Machine-learning estimates, not calculations

| crystal | functional | remark | result |
|---|---|---|---|
| film of WN(10-12) (P-6m2) on DyCl3(010) (Cmcm) | ML-predicted r2SCAN+rVV10 | this method failed a lab check: work of separation | work per unit area to separate the interface into two free surfaces 0.88 J m-2 |
| film of Ta5N6(10-10) (P63/mcm) on TaP(001) (I41md) | ML-predicted r2SCAN+rVV10 | - | work per unit area to separate the interface into two free surfaces 4.39 J m-2 |
| film of YGe3(010) (Cmcm) on Ta(111) (Im-3m) | ML-predicted r2SCAN+rVV10 | - | work per unit area to separate the interface into two free surfaces 4.51 J m-2 |
| film of RuGa2(010) (Fddd) on CaZn2As2(0001) (P-3m1) | ML-predicted r2SCAN+rVV10 | - | work per unit area to separate the interface into two free surfaces 1.6 J m-2 |
| film of Zn(0001) (P63/mmc) on Ta(100) (Im-3m) | ML-predicted r2SCAN+rVV10 | - | work per unit area to separate the interface into two free surfaces 3.26 J m-2 |
| film of Ba2ZnBi2(010) (Ibam) on ZnSiO3(110) (C2/c) | ML-predicted r2SCAN+rVV10 | - | work per unit area to separate the interface into two free surfaces 0.81 J m-2 |
| film of Co(10-10) (P63/mmc) on ScSe(100) (Fm-3m) | ML-predicted r2SCAN+rVV10 | - | work per unit area to separate the interface into two free surfaces 2.6 J m-2 |
| Cr(110) on Cu2O(111) (cuprite structure) | ML-predicted r2SCAN+rVV10 | this method failed a lab check: a work of adhesion's change between two substrates | reversible work per unit area to separate the interface into two free surfaces 3.01 J m-2 |